Estimates, from a fitted model

Columns: ML-estimated highest phonon frequency [cm⁻¹]; ML-estimated volume per atom [Å^3]; ML-estimated thermal conductivity k [W/(m K)]; ML-estimated bulk modulus [GPa]
LiTlTe2 (lithium thallium telluride), 314, 30.5, 0.93, 25.1
Ag9CeTe6 (silver cerium telluride), 181, 25.1, 0.304, 49.5
BrCrSe, 294, 23.5, 3.70, 19.3
LiBr0.23Cl0.77, 233, 18.26, 1.86, 31.9
Fm-3m K2NaIn0.97Ce0.03F6, 528, 15.75, 2.29, 40.2
B3Ba3Ca4F5O9, 1319, 13.84, 2.04, 83
CCrO3, 1462, 9.39, 9.6, 125
MnSnH24C6S12V6, 2374, 12.73, 2.19, 22.7